{"formula": "chalcopyrite AgAlTe2(110) on a tetragonal AuI(001) substrate", "xc": "ML-r2SCAN+rVV10", "remark": "this method failed a lab check", "work of separation per unit area [J/m²]": 0.16}
{"formula": "(110) Rb2ZnGeTe4 surface", "sg": "I-42m", "xc": "ML-r2SCAN", "VBM depth below vacuum [eV]": 3.10}
{"formula": "(001) Ba2Sb2Se5 surface", "sg": "P21", "xc": "ML-r2SCAN", "E_surf [J/m²]": 0.27}
{"formula": "P2/c ScNbO4(110) on Fm-3m Na2Se(110)", "xc": "ML-r2SCAN+rVV10 with HSE06 band edges", "barrier height for holes going from the film to the substrate [eV]": -2.34}